Surrogate-model predictions

* zinc-blende ZnS, complex of Nb substituting for Zn and a Zn vacancy: estimated HSE06 (remark: shallow levels aren't counted) CBM-referenced depth of ε(+1/-1) 2.79 eV
* 4H-SiC, substitutional magnesium on the silicon sublattice paired with a F_i interstitial: ML-estimated HSE06 (remark: shallow levels aren't counted) +1/0 ionization level above the VBM 0.52 eV